Predictions of a model fitted to DFT for materials that may not exist.

We ran ML-DFT-r2SCAN on tetragonal V₄Co₅As₅ (No. 82) and found that its vibrational free energy (200 K) is 31.3 meV/atom.
We ran ML-DFT-r2SCAN on rhombohedral Ra₂HgF₆ (No. 146) and found that its vibrational free energy (200 K) is 3.7 meV/atom.
When cubic Ga₇InP₈ (No. 216) is calculated with ML-DFT-r2SCAN, the vibrational free energy (200 K) is 28.9 meV/atom.
When monoclinic YHf₂ZrMn₄AgSe₁₂ (No. 4) is calculated with ML-r²SCAN+rVV10, the vibrational free energy (200 K) is -5.5 meV/atom.